We used a machine-learned model to estimate what the named method would give for every value below; these are not calculations or measurements. Some random noise has been added.

The ML-HSE06 data give the interstitial binding energy (relative to the existing neutral cluster and a distant neutral interstitial, positive if bound) for B at an interstitial site added to the vacancy-dopant cluster Zn4V in Si as about 2.6 eV.
Note that the ML-HSE06 pairwise binding energy for one Br atom in place of a host Ge atom as a nearest neighbour of substitutional W on the Ge site in Ge (Fd-3m) (remark: all defects neutral) is 1.90 eV.
Going by ML-HSE06, the trap binding energy (last interstitial only, all species neutral, positive if trapped) for the defect in germanium made by adding Cu at an interstitial site to a cluster of one S substituted next to a vacancy should be about 3.00 eV.
The ML-HSE06 neutral-state binding energy for the Mo_i defect in the first coordination shell of substitutional P in germanium is 0.8 eV.
ML-HSE06 | the nearest-neighbour pair of an interstitial Cl atom and O at a site normally held by Ge in Ge | neutral binding energy (referenced to the two isolated neutral defects, positive if pairing is favoured) | 2.90 eV
The ML-HSE06 data give the pair binding energy (neutral charge states, negative if unbound) for the Nb interstitial with one Na atom in place of a host Ge atom as its nearest neighbour in SiGe (F-43m) as 2.5 eV.
When Au occupying one Si site as a nearest neighbour of the Zr interstitial in silicon (remark: all defects neutral) is treated with ML-HSE06, the defect-pair binding energy is 2.0 eV.
In the case of Ge containing interstitial H attached to a vacancy with one Si on neighbouring lattice sites, the sequential binding energy (energy with which the preformed neutral cluster holds one further neutral interstitial) from ML-HSE06 is 2.2 eV.
Going by ML-HSE06, the capture energy (drop in energy on adding one neutral interstitial to the neutral cluster) for a vacancy with one B on neighbouring lattice sites in silicon after capturing a single Pt interstitial should be 5.5 eV.
The ML-HSE06 result for the pair dissociation energy (energy needed to split the neutral pair into isolated neutral defects) of the N_i defect directly beside F at a site normally held by Si in SiGe, ordered as zinc blende (the real alloy is random) is 1.84 eV.
For a single Zn interstitial held at a vacant site bordered by four S in substitutional positions in silicon, ML-HSE06 gives the sequential binding energy (energy with which the preformed neutral cluster holds one further neutral interstitial) as 1.0 eV.
For reference, the ML-HSE06 binding energy (separated minus paired, all defects neutral) for a substitutional B atom immediately neighbouring Be occupying one Ge site in germanium is 0.0 eV.
ML-HSE06 predicts the binding energy (cost of moving the two defects far apart, all species neutral) for the 1NN complex of a substitutional Au atom with an interstitial Li atom in germanium to be 1.4 eV.
ML-HSE06 total binding energy (energy released on assembling the neutral cluster from isolated neutral defects) for the vacancy-dopant cluster Be3SeV in silicon: 7.7 eV.
Question: For a single vanadium atom replacing Si in the first coordination shell of Se at a site normally held by Si in SiGe, what is the neutral binding energy (referenced to the two isolated neutral defects, positive if pairing is favoured) in ML-HSE06? Answer: 1.08 eV.
For the defect-pair binding energy (all species neutral, positive for attraction) of Co substituting for Si and interstitial F on neighbouring sites in SiGe, ordered as zinc blende (the real alloy is random), ML-HSE06 yields 1.2 eV.
Result for the defect in germanium made by adding an interstitial Ti atom to the vacancy-centred S2V cluster, ML-HSE06 level, trap binding energy (last interstitial only, all species neutral, positive if trapped): about 2.3 eV.
The ML-HSE06 complex binding energy (sum of the two neutral formation energies minus that of the neutral pair) for the 1NN complex of substitutional Ga with the Pt_i defect in silicon is 1.5 eV.
